# Surrogate-model predictions for materials that may not exist (not first-principles results)

When Pr$_{3}$Ga$_{9}$CuPt$_{2}$ in P$\bar{4}$ is calculated with ML-r2SCAN, the D(E$_{F}$) with spin-orbit interaction is 0.334 per eV per atom.

When Ta$_{2}$TiOs$_{2}$CN$_{2}$ in Pmmm is calculated with ML-r2SCAN, the magnetization M is 0.000 Bohr magnetons per atom.

When As$_{5}$Ag$_{3}$ in Cmmm is calculated with ML-r2SCAN, the cohesion energy is 2.73 eV atom⁻¹.

When SrSnN$_{2}$ in P4/nmm is calculated with ML-r²SCAN shifted to the HSE06 gap, the real part of the complex refractive index at 589 nm is 2.63.

We ran ML-r2SCAN on Sm2Be2GeO7 in P-421m and found that its square of the largest thickness-shear coupling factor k is 0.6 %.

When Mg$_{7}$Sc$_{2}$In$_{6}$Sn$_{5}$ in P2$_{1}$/c is calculated with ML-r2SCAN, the modulus of elasticity in tension is 52 GPa.

When ordered IrSn$_{0.5}$Ge$_{0.5}$ in Fm$\bar{3}$m is calculated with ML-r²SCAN+rVV10, the absolute DOS spin polarization at E$_{F}$ is 8.1 %.

We ran ML-r2SCAN on Zn$_{3}$MoO$_{6}$ in R3 and found that its max. energy harvesting FoM is 15.91 GPa.